Estimated by a model fitted to DFT

Crystal	Symmetry	System	Theory	Result
TiO2	I41/amd	Ca_Ti bound to a nearest-neighbour Ti vacancy, q = -6, anatase	ML-r2SCAN	activation energy for migration 2.13 eV
4H-SiC	-	F on the Si site paired with a Si vacancy in charge state -2	ML-predicted r2SCAN	rate-limiting migration barrier 5.34 eV
quartz-type GeO2	-	C_i carrying total charge +2	surrogate HSE06	activation energy for migration 1.26 eV
monoclinic ZrO2	-	Be on the Zr site paired with a Zr vacancy, q = -6	estimated r2SCAN	activation energy for migration 1.86 eV